ML-r2SCAN with HSE06 band edges gives the interface between YB₂ and AlP(001) (remark: this method failed a lab check) an n-SBH of 0.52 eV.
ML-r2SCAN with HSE06 band edges predicts that the interface between ZrZn and Ga₂AsSb(001) (remark: this method failed a lab check) has an n-SBH of 0.05 eV.
ML-r2SCAN with HSE06 band edges predicts that the interface between ZrIr₂ and ZnO(0001) (remark: this method failed a lab check) has an n-SBH of -0.75 eV.
ML-r2SCAN with HSE06 band edges gives the interface between RhSn₂ and 3C-SiC(100) (remark: this method failed a lab check) an n-SBH of 0.72 eV.
ML-r2SCAN with HSE06 band edges gives the interface between ZrRuSi and SiGe(100) (remark: this method failed a lab check) an n-SBH of 0.50 eV.
ML-r2SCAN with HSE06 band edges gives the interface between LaC₂ and 4H-SiC(0001̄) (remark: this method failed a lab check) an n-SBH of 2.17 eV.
ML-r2SCAN with HSE06 band edges predicts that the interface between NiSi₂ and β-Ga₂O₃(2̄01) (remark: this method failed a lab check) has an n-SBH of -0.06 eV.
ML-r2SCAN with HSE06 band edges predicts that Y3Ge5 on 6H-SiC(0001) (remark: this method failed a lab check) has an n-SBH of 0.91 eV.
ML-r2SCAN with HSE06 band edges gives the interface between CrP₂ and AlN(0001) (remark: this method failed a lab check) an n-SBH of 2.18 eV.
ML-r2SCAN with HSE06 band edges gives LaGe on ZnTe(110) (remark: this method failed a lab check) an n-SBH of 0.71 eV.
ML-r2SCAN with HSE06 band edges gives CrPt3 on CdZnTe2(001) (remark: this method failed a lab check) an n-SBH of 0.83 eV.
ML-r2SCAN with HSE06 band edges predicts that the interface between LaIr₅ and Ge(100) (remark: this method failed a lab check) has an n-SBH of 0.51 eV.
ML-r2SCAN with HSE06 band edges gives the interface between NiAl and Ge(100) (remark: this method failed a lab check) an n-SBH of 0.52 eV.
ML-r2SCAN with HSE06 band edges gives TiIr on N-terminated diamond(110) (remark: this method failed a lab check) an n-SBH of 2.65 eV.
ML-r2SCAN with HSE06 band edges predicts that the interface between Hf₂Si and O-terminated diamond(111) (remark: this method failed a lab check) has an n-SBH of 3.10 eV.
ML-r2SCAN with HSE06 band edges predicts that the interface between VPd₂ and Si(111), with segregated In (remark: this method failed a lab check) has an n-SBH of 0.64 eV.